Machine-learning estimates, not calculations

Crystal  Functional  Remark  Result
cubic Pd(110)/orthorhombic AgCu2PS4(110) interface  surrogate r²SCAN+rVV10  this method failed a lab check: work of separation  work of separation (WoS) 1.65 J/m^2
NiAl(110)/MoB2(01−12) (rhombohedral MoB2 type)  surrogate r²SCAN+rVV10  this method has passed no lab check, and failed one on pairs that react  interfacial cleavage energy 3.01 J/m^2
R-3m Y2C(0001) on P63/mmc AuSn(0001)  surrogate r²SCAN+rVV10  -  work of separation (WoS) 2.93 J/m^2
Zr(0001) on Ta2C(01−12) (anti-CdI2 structure)  surrogate r²SCAN+rVV10  this method has passed no lab check, and failed one on pairs that react  interfacial cleavage energy 3.98 J/m^2